Surrogate-model predictions.

When a-Fe79B12Ga9 is calculated with ML-r²SCAN (remark: a learned potential made the glass), the density ρ is 7.50 g/cc.
When amorphous Al51Mg49 oxynitride with 16% N is calculated with ML-r²SCAN+rVV10 (remark: a learned potential made the glass), the density ρ is 2.98 g/cc.
When glassy SnO2-Ga2O3-HfO2 (molar ratio 81.8:10.5:7.7) is calculated with ML-r²SCAN+rVV10 (remark: a learned potential made the glass), the density ρ is 6.61 g/cc.
We ran ML-r²SCAN+rVV10 on amorphous Sn43Mg33Ga15Zn9 oxide (remark: a learned potential made the glass) and found that its density ρ is 5.47 g/cc.
We ran ML-r²SCAN+rVV10 on amorphous Hf64La15Y12Al9 oxide (remark: a learned potential made the glass) and found that its density ρ is 7.99 g/cc.
When glassy Si33As25Te25S17 is calculated with ML-r²SCAN+rVV10 (remark: a learned potential made the glass), the density ρ is 3.70 g/cc.
When a-W53Co47 is calculated with ML-r²SCAN (remark: a learned potential made the glass), the density ρ is 15.45 g/cc.
We ran ML-r²SCAN+rVV10 on glassy Si0.8P0.2O0.47N1.09 (remark: a learned potential made the glass) and found that its density ρ is 2.93 g/cc.
When glassy Zr0.76Si0.24O1.19N0.54 is calculated with ML-r²SCAN+rVV10 (remark: a learned potential made the glass), the density ρ is 4.96 g/cc.
We ran ML-r²SCAN on glassy N73Zr18Si9 (remark: a learned potential made the glass) and found that its density ρ is 4.51 g/cc.
When amorphous Sn62Ga35In3 oxide is calculated with ML-r²SCAN+rVV10 (remark: a learned potential made the glass), the density ρ is 6.25 g/cc.
When glassy GeO2-SiO2-In2O3 (molar ratio 55.4:35.9:8.7) is calculated with ML-r²SCAN+rVV10 (remark: a learned potential made the glass), the density ρ is 3.68 g/cc.
We ran ML-r²SCAN on a-Ti60Zn40 (remark: a learned potential made the glass) and found that its density ρ is 5.70 g/cc.
We ran ML-r²SCAN+rVV10 on amorphous Al61Zr31Nb8 oxide (remark: a learned potential made the glass) and found that its density ρ is 4.20 g/cc.
When glassy GeO2-PbO (molar ratio 76:24) is calculated with ML-r²SCAN+rVV10 (remark: a learned potential made the glass), the density ρ is 5.12 g/cc.
We ran ML-r²SCAN+rVV10 on amorphous Si71Mg18Al11 oxide (remark: a learned potential made the glass) and found that its density ρ is 2.45 g/cc.
We ran ML-r²SCAN+rVV10 on amorphous Zn58In23W11Zr8 oxide (remark: a learned potential made the glass) and found that its density ρ is 6.25 g/cc.
When amorphous Cu65B35 oxide is calculated with ML-r²SCAN+rVV10 (remark: a learned potential made the glass), the density ρ is 4.31 g/cc.
We ran ML-r²SCAN+rVV10 on glassy Ge50In10Te40 (remark: a learned potential made the glass) and found that its density ρ is 5.60 g/cc.
When a-Ir39Co25Zr23B13 is calculated with ML-r²SCAN (remark: a learned potential made the glass), the density ρ is 12.49 g/cc.
When glassy Ta2O5-In2O3-P2O5 (molar ratio 53:35:12) is calculated with ML-r²SCAN+rVV10 (remark: a learned potential made the glass), the density ρ is 6.83 g/cc.
When amorphous Hf83Al11In6 oxynitride with 9% N is calculated with ML-r²SCAN+rVV10 (remark: a learned potential made the glass), the density ρ is 8.97 g/cc.
When glassy Si0.61Al0.39O0.72N0.72 is calculated with ML-r²SCAN+rVV10 (remark: a learned potential made the glass), the density ρ is 2.92 g/cc.
We ran ML-r²SCAN+rVV10 on glassy SiO2-Li2O (molar ratio 84.4:15.6) (remark: a learned potential made the glass) and found that its density ρ is 2.29 g/cc.